Estimates from a network trained on simulations for possibly hypothetical materials (not simulated directly).

According to ML-r2SCAN+rVV10, amorphous Si₅₈B₇N₃₅ (2.334 g/cm3) (remark: a learned potential made the glass) has an elastic modulus (E) of 140 GPa.